Q: What does ML-r²SCAN give for the SnPm(310) surface [Pm3̄m, cubic]?
A: The γ_surf is 0.82 J/m2.